Predictions of a model fitted to DFT for real and hypothetical materials

Calculations on Cr2Hf4In5 (P2/m) with ML-r2SCAN yield an intraband plasma frequency of 2.69 eV.
Calculations on Bi8Co3NiO24Si4 (P63/m) with ML-r2SCAN+U yield a hole mass of 9.1 mₑ.
With ML-r2SCAN, we obtain for the interface between FeB4 and AlN(0001) an interface energy per unit area of 2.30 J/m².
Calculations on BeCu on Ge(110) with ML-r2SCAN with HSE06 band edges (remark: this method failed a lab check) yield an n-type Schottky barrier height of 0.51 eV.
With ML-r2SCAN, we obtain for the interface between Hf5Si3 and AlGaN2(10-10) an interface energy per unit area of 0.70 J/m².
Calculations on an amorphous SiO2–HfO2 dielectric stack incorporating a layer of Nd–Al–O with cation fractions of 75% Nd and 25% Al with ML-r2SCAN (remark: a learned potential made the glass; this method failed a lab check; the HfO2 is largely crystalline) yield a ΔVth of -0.455 V.
Calculations on amorphous Ge31Si7Se62 with ML-r2SCAN+D3 (remark: a learned potential made the glass) yield a predicted gap without tail states of 1.70 eV.
With ML-r2SCAN+rVV10, we obtain for ZrC(100) [Fm-3m] on a SrAg5(0001) [P6/mmm] substrate (remark: this method failed a lab check) a work of separation W_sep of 1.68 J/m².
With ML-r2SCAN with HSE06 band edges, we obtain for a Ge-for-Se substitution (Ge_Se) in Ga2Se4Sr (P21/c) (under the most favorable growth conditions for the defect) (remark: further charges may be stable) an E_form (EF at midgap) of 1.89 eV.
Calculations on Ba2CeCuO6 (I4/mmm) with ML-r2SCAN yield an effective mass of electrons of 5.2 mₑ.
Calculations on a Si0.8La0.2O1.16P0.5/GaN gate stack with ML-r2SCAN with hybrid band edges (remark: a learned potential made the glass; this method failed a lab check) yield a conduction-edge offset (Si0.8La0.2O1.16P0.5 minus GaN) of 2.86 eV.
With ML-HSE06 + spin-orbit coupling, we obtain for the Ga0.75Al0.25P–GaP heterointerface, pseudomorphic on In0.0625Ga0.9375P(001) (remark: this method failed a lab check) a valence-band edge of Al0.25Ga0.75P above that of GaP of -0.16 eV.
With an ML model of a learned potential, we obtain for amorphous Sb75Ta25 oxide a density of 5.04 g/cm³.
Calculations on the interface between FeB4 and GaAs(100) with ML-r2SCAN yield an interface energy per unit area of 1.92 J/m².
Calculations on the (114) surface of Hf6TiVP8 (P-4m2) with ML-r2SCAN yield a r²SCAN ΔE_ads(N) of -1.24 eV.
Calculations on a film of Cu(001) on La2SiO5(−101) with ML-r2SCAN+rVV10 (remark: this method failed a lab check) yield a work of separation W_sep of 0.99 J/m².
With ML-r2SCAN+rVV10 with HSE06 band edges, we obtain for CsS(010) [Immm] with a NbB(010) [Cmcm] overlayer (remark: this method failed a lab check) an n-type Schottky barrier height of 1.40 eV.
With ML-r2SCAN, we obtain for Ca2In8Mg (P4/mmm) an intraband plasma frequency of 5.93 eV.
With ML-r2SCAN, we obtain for YFe2Ga3 (Cmcm) an intraband plasma frequency of 2.26 eV.
Calculations on In0.1875Ga0.8125As0.0625Sb0.9375/In0.4375Al0.5625As0.75P0.25 on GaSb(001) with ML-HSE06 + spin-orbit coupling (remark: this method failed a lab check) yield a valence-band edge of In0.1875Ga0.8125As0.0625Sb0.9375 above that of In0.4375Al0.5625As0.75P0.25 of 0.77 eV.
Calculations on Ti3Ru2Pd (P4/mmm) with ML-r2SCAN yield an enthalpy of formation of -0.68 eV atom⁻¹.
With ML-r2SCAN+rVV10, we obtain for Ag3As12Ge3KSn4Ti3 (R3) an enthalpy of formation of -0.27 eV atom⁻¹.
Calculations on PtRuSe6Ta (C2/m) with ML-r2SCAN+rVV10 yield an enthalpy of formation of -0.58 eV atom⁻¹.
Calculations on a Se-for-As substitution (Se_As) in As4Sr3 (Fdd2) with ML-r2SCAN+rVV10 with HSE06 band edges (remark: further charges may be stable) yield a (+1/0) level relative to the valence band maximum of 0.47 eV.